Estimates, from a fitted model

For each compound: ML-estimated formation enthalpy [eV per atom]; ML-estimated melting point [kelvins]; ML-estimated thermal conductivity [W/(m K)]; ML-estimated volume per atom V₀ [Å³]
KNa2InW2O9: -2.23, 1242, 1.76, 14.51
FeNdSe3: -1.29, 1419, 1.15, 22.1
CoSm2O4: -3.05, 2098, 2.76, 12.95
Cu2TiO4: -1.87, 1539, 3.55, 10.76
CuSeO4: -0.82, 854, 3.10, 12.29
Y0.8Sm0.2Cl3: -2.62, 936, 1.06, 28.7
KSc2F7: -4.04, 1307, 3.47, 14.02
CsFe(SO4)2: -1.78, 1014, 2.93, 15.05